Values estimated by a neural network for possibly hypothetical materials:

When Sc3GaO6 (Ia-3) is calculated with ML-r2SCAN meta-GGA, the mean linear thermal expansion at 300 K is 8 ppm/K.

We ran ML-r2SCAN, quasi-harmonic to first order on Nb5As3 (Pnma) and found that its mean linear thermal expansion at 300 K by r2SCAN is 8 10⁻⁶/K.

We ran ML-r2SCAN meta-GGA on TiNi9Sn2Ge (R-3m) and found that its mean linear thermal expansion at 300 K is 13 ppm/K.

When Sr3Sc4GeO2 (Pmmm) is calculated with ML-r2SCAN+rVV10, the mean linear thermal expansion at 300 K is 13 ppm/K.

We ran ML-r2SCAN meta-GGA on CaInPO4 (Pnma) and found that its mean linear thermal expansion at 300 K is 17 ppm/K.

When Ta10Al2Zn3Fe20Ge5 (P4/mmm) is calculated with ML-r2SCAN+rVV10, quasi-harmonic to first order, the mean linear thermal expansion at 300 K by r2SCAN is 7 10⁻⁶/K.

We ran ML-r2SCAN, quasi-harmonic to first order on ZrTi3Ge8O24 (P1) and found that its mean linear thermal expansion at 300 K by r2SCAN is 3 10⁻⁶/K.

When Fe2V3Si (Fd-3m) is calculated with ML-r2SCAN meta-GGA, the mean linear thermal expansion at 300 K is 8 ppm/K.

We ran ML-r2SCAN, quasi-harmonic to first order on Mg2AgB2 (Cmmm) and found that its mean linear thermal expansion at 300 K by r2SCAN is 15 10⁻⁶/K.

We ran ML-r2SCAN+rVV10 on NaZn(CO3)(OH) (C2/c) and found that its mean linear thermal expansion at 300 K is 16 ppm/K.

We ran ML-r2SCAN+rVV10, quasi-harmonic to first order on Tl2Cd3Si3Te12Au6Se3 (I-42m) and found that its mean linear thermal expansion at 300 K by r2SCAN is 9 10⁻⁶/K.

We ran ML-r2SCAN meta-GGA on TaGa (P213) and found that its mean linear thermal expansion at 300 K is 8 ppm/K.